Surrogate-model predictions

Calculations on zirconium pentatelluride (010)/lanthanum oxytelluride (101) with surrogate r2SCAN+rVV10 (remark: this method failed a lab check: work of separation) yield a work of separation of 0.43 J/m².
With surrogate r2SCAN+rVV10, we obtain for tantalum(100)/MnGa(001) a work of separation of 4.03 J/m².
With surrogate r2SCAN+rVV10, we obtain for Ccce AuSn4(001) on P3121 BaZnO2(10-10) (remark: this method failed a lab check: work of separation) a work of separation of 0.95 J/m².
With surrogate r2SCAN+rVV10, we obtain for YPt2(100)/praseodymium oxybromide (001) (remark: this method failed a lab check: work of separation) a work of separation of 0.56 J/m².
With surrogate r2SCAN+rVV10, we obtain for the Re-terminated rhenium diboride (0001)–palladium(001) interface (remark: this method has passed no lab check, and failed one on pairs that react) a work of separation of 4.56 J/m².
Calculations on copper zinc germanium sulfide (001)/titanium dioxide (112) [I4_1/amd] with surrogate r2SCAN+rVV10 yield a work of separation of 0.49 J/m².
Calculations on R-3m PdCoO2(0001) on P63/mmc Ti2InN(0001) with surrogate r2SCAN+rVV10 yield a work of separation of 6.81 J/m².
Calculations on P63/mmc BN(0001) on P63/mmc Na3P(0001) with surrogate r2SCAN+rVV10 yield a work of separation of 0.26 J/m².